Formula	Space group	System	Functional	Heat of solution with respect to the pure elemental solute [eV]
calcium (Ca)	P6/mmm, #191	Cu as a dilute alloying solute	ML-r2SCAN	0.53
Mo	Im-3m	dilute In solute	ML-r2SCAN	0.84
niobium metal (Nb)	Im-3m, #229	Si as a dilute alloying solute	ML-r2SCAN	-1.10
Sb	R-3m	dilute Ir solute	ML-r2SCAN+rVV10	0.82